| Crystal | Space group | Theory | Formation energy [eV/atom] |
|---|---|---|---|
| rhombohedral La3Th3PaO13 | R3m | ML-B3LYP | -3.9 |
| rhombohedral Ba3C6NF2 | R3m | ML-r²SCAN | -1.3 |
| CrO3 | Pnma | ML-r2SCAN+rVV10 | -1.7 |
| hexagonal AgS | P6_3/mmc | ML-r²SCAN | 0.0 |
| V14Cr2C7N8 | C2 | ML-r²SCAN | -0.9 |
| Cu3MoO3F3 | R3 | ML-r²SCAN | -1.6 |
| orthorhombic Sr2GaSbS5 | Cmc2_1 | ML-r²SCAN | -1.4 |
| LaBGd2O6 | Ibca | ML-r²SCAN | -3.5 |
| monoclinic K3CeY2S6 | C2/m | ML-r2SCAN+rVV10 | -2.2 |
| tetragonal RbW2O4F5 | I-42m | ML-HSE06+D3 | -2.5 |
| cubic Ga15Rh | Pm-3m | ML-r²SCAN | 0.0 |
| RbAlVF6 | Imma | ML-r2SCAN+U | -3.5 |